Learned estimates of DFT results for known or invented materials (not first-principles results):

vanadium lead boride (V2PbB3) [Cmmm]; ML-r2SCAN; volume 11.8 Å³/atom
SiSnTe3 [P21/c]; ML-r2SCAN; volume 35.4 Å³/atom